Estimated by a model fitted to DFT

Crystal  Functional  Ideal work of separation [J/m2]
hexagonal Co(0001) deposited on Tl(10-10)  ML-r²SCAN+rVV10  2